Provenance: each value below was estimated by a machine-learned model emulating the named method, and none was calculated or measured. Some random noise has been added.

The minimum segregation energy (interface minus semiconductor interior, at the most favourable site) that ML-r2SCAN assigns to S at a site normally held by Si in the interfacial region of V3Ge/Si(110) (remark: an idealized interface) is -2.53 eV.
The solute segregation energy (energy with the dopant at its preferred interface site less that with it in the semiconductor) obtained with ML-r2SCAN for S occupying one Si site at the interface of amorphous Zr0.9Y0.1O1.95 on Si(001) (remark: an idealized interface; a learned potential made the glass) is -1.0 eV.
Within ML-r2SCAN, the interfacial segregation energy (energy at the preferred interface site, taking the semiconductor interior as zero) for the HfRu/Si(110) interface with the Se-on-Si substitution (remark: an idealized interface) comes to -2.3 eV.
Note that the ML-r2SCAN interfacial segregation energy (energy at the preferred interface site, taking the semiconductor interior as zero) for LaGa2 on Si(001) with the Au_i defect at the interface (remark: an idealized interface) is about -2.6 eV.
System: the Ru_i defect at the interface of TaB2 on Si(110) (remark: an idealized interface); functional: ML-r2SCAN; segregation energy (best interface site versus semiconductor bulk, negative values favour pile-up): -1.95 eV.
For one Mg atom in place of a host Si atom placed at the ZrGe2-on-SiGe(110) interface (remark: an idealized interface), the ML-r2SCAN solute segregation energy (energy with the dopant at its preferred interface site less that with it in the semiconductor) is about -1.9 eV.
Based on ML-r2SCAN, the solute segregation energy (energy with the dopant at its preferred interface site less that with it in the semiconductor) for Zn substituting for Si at the plane of contact between HfSn and Si(001) (remark: an idealized interface) is estimated at about -1.4 eV.
